To the reader: each result here is what a machine-learned model estimates the named functional would give, not a calculation or measurement. Some random noise has been added.

For a vacancy of O next to Ta on Zr's site in ZrSiO4 (I41/amd), we find the surrogate HSE06 pair binding energy (neutral defects, > 0 is attractive) to be -0.1 eV.
Here the relaxed separation work for the Cd(0001)-on-TiO2-terminated cubic perovskite-structured BaTiO3(001) interface carrying 11.6 atoms of hydrogen per square nanometre (remark: this method failed a lab check: a work of adhesion's change between two substrates) is given by surrogate r²SCAN+rVV10 as about 0.4 J/m2.
Property: stepwise interstitial binding energy; system: a monovacancy with four Zn substituted in its first shell in diamond cubic Si (Fd-3m) with the niobium interstitial attached (remark: all defects neutral); surrogate HSE06 value: about 2.6 eV.
Based on surrogate HSE06, the neutral-pair binding energy for strontium on the Mo sublattice and an extra lithium atom on the monolayer side by side in single-layer MoS2 is estimated at about 2.4 eV.
At the surrogate HSE06 level, the E_bind (neutral pair from neutral constituents, isolated defects minus complex) for W(i)–Y(Si) in Si is about 2.20 eV.
Result for one silver atom in an interstitial position at the Ge(111) face beneath a layer of ZrSi2 (remark: an idealized interface), surrogate r²SCAN level, segregation energy per dopant atom: -2.0 eV.
Within surrogate HSE06, the binding energy for neutral pair from neutral constituents (> 0 is attractive) for the (H$_{\mathrm{i}}$ + S$_{\mathrm{O}}$) complex in rutile titanium(IV) oxide (P4$_{2}$/mnm) comes to about 0.0 eV.
Density functional theory with surrogate HSE06 puts the binding energy (positive if they attract) (between neutral defects) for an arsenic-on-oxygen substitution paired with silver in an interstitial position in alpha-Al2O3 (R-3c) at 5.3 eV.
With surrogate HSE06, the binding energy (positive if they attract) (between neutral defects) for the (V_Ga + Nb_Ga) complex in zinc-blende gallium(III) antimonide is 0.9 eV.
Q: What is the surrogate HSE06 association energy (> 0 is attractive) for neutral pair from neutral constituents for a Ni–Se defect pair (Ni_{i}–Se_{O}) in rutile (titanium dioxide)? A: 0.6 eV.
